# Predictions of a model fitted to DFT for possibly hypothetical materials (not first-principles results)

compound & symmetry & theory & remark & result \\
\hline
SrYCuSe3 & Cmcm & ML-r2SCAN and r2SCAN+rVV10 & - & ε_inf 6.7 \\
a-Ho0.9Ca0.1O1.45 on a Si substrate & - & ML-r2SCAN with hybrid band edges & a learned potential made the glass; this method failed a lab check; 4f levels left out & conduction-band offset ΔEc (insulator relative to the semiconductor) 1.5 eV \\